Properties predicted by machine learning for possibly hypothetical materials.

With ML-r²SCAN+rVV10, we obtain for amorphous Nb55N25H20 at 1.986 g/cm³ (remark: a learned potential made the glass) an elastic modulus (E) of 169 GPa.

Calculations on aluminum-copper-gold metallic glass (54 at.% Al, 23 at.% Cu and 23 at.% Au) with ML-r2SCAN (remark: a learned potential made the glass; the modulus is about 15% above a fully relaxed glass's) yield an elastic modulus (E) of 99 GPa.

Calculations on amorphous Zr60Co40 oxide with ML-r²SCAN+rVV10 (remark: a learned potential made the glass) yield an elastic modulus (E) of 127 GPa.

Calculations on a-Sn-Zn-In-Ga-O (cation ratio Sn:Zn:In:Ga = 46:28:15:11) with ML-r²SCAN+rVV10 (remark: a learned potential made the glass) yield an elastic modulus (E) of 117 GPa.

With ML-r2SCAN, we obtain for amorphous molybdenum-lead-silicon-nitrogen (75 at.% Mo, 10 at.% Pb, 11 at.% Si and 4 at.% N) (remark: a learned potential made the glass; the modulus is about 15% above a fully relaxed glass's) an elastic modulus (E) of 146 GPa.

Calculations on a-SiC0.978N0.196 (3.019 g/cm3) with ML-r²SCAN+rVV10 (remark: a learned potential made the glass) yield an elastic modulus (E) of 322 GPa.

Calculations on a-Si22.2Al16.8O43.9N17.1 with ML-r²SCAN+rVV10 (remark: a learned potential made the glass) yield an elastic modulus (E) of 143 GPa.

Calculations on gallium-barium metallic glass (58 at.% Ga and 42 at.% Ba) with ML-r²SCAN+rVV10 (remark: a learned potential made the glass) yield an elastic modulus (E) of 31 GPa.

Calculations on amorphous Si70P17Na7Ba6 oxide with ML-r²SCAN+rVV10 (remark: a learned potential made the glass) yield an elastic modulus (E) of 54 GPa.

With ML-r2SCAN, we obtain for cobalt-nickel-zirconium-aluminum metallic glass (63 at.% Co, 17 at.% Ni, 17 at.% Zr and 3 at.% Al) (remark: a learned potential made the glass; the modulus is about 15% above a fully relaxed glass's) an elastic modulus (E) of 135 GPa.

With ML-r²SCAN+rVV10, we obtain for a-(Zr0.88Hf0.06Ge0.06)O2 (remark: a learned potential made the glass) an elastic modulus (E) of 138 GPa.

Calculations on amorphous Hf81P19 oxynitride with 14% N with ML-r²SCAN+rVV10 (remark: a learned potential made the glass) yield an elastic modulus (E) of 132 GPa.

Calculations on a-Zn-B-O (cation ratio Zn:B = 51:49) with ML-r²SCAN+rVV10 (remark: a learned potential made the glass) yield an elastic modulus (E) of 71 GPa.

Calculations on a-Si14.9B14.5Al14.5O21.3N34.7 with ML-r²SCAN+rVV10 (remark: a learned potential made the glass) yield an elastic modulus (E) of 166 GPa.

With ML-r²SCAN+rVV10, we obtain for a-(Zr0.61Ti0.27Ge0.12)O2 (remark: a learned potential made the glass) an elastic modulus (E) of 127 GPa.

With ML-r²SCAN+rVV10, we obtain for a-Al-Zr-B-O (cation ratio Al:Zr:B = 57:33:10) (remark: a learned potential made the glass) an elastic modulus (E) of 139 GPa.

Calculations on a-La-Si-Al-O (cation ratio La:Si:Al = 68:22:10) with ML-r²SCAN+rVV10 (remark: a learned potential made the glass) yield an elastic modulus (E) of 81 GPa.

With ML-r2SCAN, we obtain for iron-tantalum-boron metallic glass (79 at.% Fe, 5 at.% Ta and 16 at.% B) (remark: a learned potential made the glass; the modulus is about 15% above a fully relaxed glass's) an elastic modulus (E) of 166 GPa.

With ML-r²SCAN+rVV10, we obtain for a-Si22.4Y15.8Al3.3O28.7N29.8 (remark: a learned potential made the glass) an elastic modulus (E) of 137 GPa.

Calculations on amorphous Sb62S19Se19 with ML-r²SCAN+rVV10 (remark: a learned potential made the glass) yield an elastic modulus (E) of 25 GPa.

With ML-r²SCAN+rVV10, we obtain for a-Hf-Sr-Al-O (cation ratio Hf:Sr:Al = 39:35:26) (remark: a learned potential made the glass) an elastic modulus (E) of 94 GPa.

With ML-r²SCAN+rVV10, we obtain for amorphous indium-germanium-selenium (46 at.% In, 16 at.% Ge and 38 at.% Se) (remark: a learned potential made the glass) an elastic modulus (E) of 40 GPa.

Calculations on iron-cobalt-chromium-boron metallic glass (45 at.% Fe, 13 at.% Co, 9 at.% Cr and 33 at.% B) with ML-r2SCAN (remark: a learned potential made the glass; the modulus is about 15% above a fully relaxed glass's) yield an elastic modulus (E) of 206 GPa.

With ML-r²SCAN+rVV10, we obtain for amorphous Zn49In31P20 oxide (remark: a learned potential made the glass) an elastic modulus (E) of 87 GPa.